Calculated results with some random noise added

approximate HSE06 gives Al migration by the vacancy mechanism in HfO2 (P21/c) (monoclinic, on Hf's site, paired with a vacancy of Hf, charge -5) (remark: The guest and the vacancy have formal charges of one sign, so they may repel, and be kept together only by the definition) a kinetic barrier to long-range diffusion (along [0 0 1]) of 2.28 eV. approximate HSE06 gives the first-neighbour pair formed by the H interstitial and H at an interstitial site in theta-Al2O3 a defect-pair binding energy for H_i(-1) + H_i(+1) → H_i–H_i(0) of 1.44 eV.